Properties predicted by machine learning for materials that may not exist.

When Mn2Co9B16As in P-4 is calculated with ML-DFT-r2SCAN, the E_coh is 5.56 eV/atom. When caesium calcium fluoride in Pm-3m is calculated with ML-DFT-r2SCAN, the predicted direct band gap deformation potential ∂Eg,dir/∂ln V is -6.46 eV. When Au2SnVSe4 in P2_1/m is calculated with ML-r²SCAN+rVV10, the lowest bare plasma energy over all polarisations is 1.01 eV. We ran ML-r²SCAN+rVV10 shifted to the HSE06 gap on C16H16Cl2AlIO3 in P-1 and found that its photon energy hν at the 10 per micron onset of direct absorption is 4.41 eV. When BaCaNi2O4 in Amm2 (at 300 K) is calculated with ML-DFT-r2SCAN, the lattice contribution to the thermal conductivity is 3.8 W m⁻¹ K⁻¹. When YRu in P4/mmm is calculated with ML-DFT-r2SCAN, the net magnetic moment μ is 0.001 μ_B/atom. When a lithium-on-mercury substitution in HgCd2Se3 in Cc (in the growth that favours it most) is calculated with ML-r²SCAN+rVV10 with HSE06 band edges (remark: further charges may be stable), the formation energy at the VBM for charge state -1 is 0.84 eV. When Ba2MgAgPtAuF14 in P2_1/c is calculated with ML-DFT-r2SCAN, the E(VB) − E(VB−1) is 0.000 eV. When the (113) surface of TbAsSe3 in P21/m (from the bulk band edges) is calculated with ML-r²SCAN+rVV10 (remark: 4f levels left out), the conduction band minimum below the vacuum level is 4.60 eV. We ran ML-r²SCAN+rVV10 on C6H8Cl2N4S2 in P2_1/c and found that its elastic stiffness C44 is 10.1 GPa. We ran ML-r²SCAN shifted to the HSE06 gap on Li3PtGa3O8 in R-3m and found that its static index of refraction (electronic only) is 1.96. We ran ML-DFT-r2SCAN on MgPd3Cu2 in Cmmm and found that its C_abs/V of a small sphere in water (700–1350 nm) is 4.89 μm²/μm³.